# Predictions of a model fitted to DFT for real and hypothetical materials

We ran ML-DFT-HSE06 on FeAl2Cl8 (space group C2/m, No. 12) and found that its estimated electronic band gap is 3.97 eV.
When Sc5Si3 on 6H-SiC(000-1) is calculated with ML-DFT-r2SCAN, the interface energy E_int is 1.56 J/m^2.
When the Sc6As3TeSe2 (010) surface (space group C2/m, No. 12) is calculated with ML-DFT-r2SCAN, the surface formation energy is 0.64 J/m^2.
When an AlF3(01-12)/ScPt3(100) stack, coincidence cell 3 is calculated with ML-r²SCAN+rVV10 (remark: this method failed a lab check), the work of separation is 1.05 J/m^2.